Estimates, from a fitted model

Columns: ML-estimated volume per atom [Å³ per atom]; ML-estimated Debye temperature [kelvins]; ML-estimated energy of formation [eV per atom]; ML-estimated bulk modulus [GPa]; ML-estimated shear modulus μ [GPa]
Na$_{4}$H$_{5}$Co, 12.82, 400, -0.24, 25.2, 17.6
ordered Sn$_{0.5}$Ge$_{0.5}$Bi, 29.2, 150, -0.03, 46.3, 17.9
Ba$_{1.8}$Sr$_{0.2}$ScNbO$_{6}$, 13.92, 500, -3.47, 154, 96
PFe$_{1.96}$Ru$_{0.04}$, 11.29, 510, -0.45, 174, 92
Cs$_{5}$Fe$_{3}$Cl$_{6}$I$_{2}$, 34.2, 140, -1.61, 16.5, 7.1
Rb$_{2}$WO$_{2}$Br$_{4}$ (C2/m, No. 12), 28.4, 120, -1.69, 12.6, 6.4
Ga$_{0.3}$B$_{5.7}$P, 9.08, 1100, -0.33, 176, 183
Rb$_{3}$GaCl$_{6}$ (P2$_{1}$/c, No. 14), 30.7, 160, -1.98, 14.9, 6.6
La$_{7}$Ni$_{3}$IO$_{13}$, 14.94, 340, -3.02, 112, 55
Ag2 Ge1 N1, 15.44, 230, 0.24, 95, 29.4
Ca$_{2}$HgO$_{4}$ (I4$_{1}$/a, No. 88), 14.21, 320, -2.06, 100, 40.0
MgAu2, 17.25, 190, -0.43, 108, 27.8
Hf$_{5}$Sn$_{3}$N, 18.97, 260, -0.85, 141, 74
Na2P4H6PtC4O3, 14.46, 250, -0.58, 16.4, 9.4
CsAl3Ga3, 23.7, 290, -0.15, 45.6, 29.7
I$_{2}$CoP$_{2}$H$_{8}$O$_{14}$, 11.05, 320, -1.30, 33.1, 18.3
Ba$_{1.88}$Sr$_{0.12}$Ce$_{0.016}$TmNbO$_{6.032}$, 14.82, 440, -3.45, 146, 84
Ca0.98Yb0.02, 44.4, 230, -0.03, 17.9, 8.2
KAuBr$_{3}$, 32.6, 120, -0.92, 15.6, 6.2
Er$_{3}$Si$_{4}$Ni$_{10}$Ir$_{29}$ (P4/nmm, No. 129), 14.03, 310, -0.39, 272, 111
HgH5C6Cl2B2, 13.43, 200, -0.17, 11.5, 5.5
K2SrS2O8, 14.08, 360, -2.31, 43.5, 21.4
Cu$_{0.01}$Ga$_{0.7}$Bi$_{1.3}$S$_{3}$, 24.4, 210, -0.53, 38.4, 19.4
CaP$_{2}$H$_{8}$CN$_{2}$O$_{5}$, 9.92, 380, -1.31, 25.3, 13.9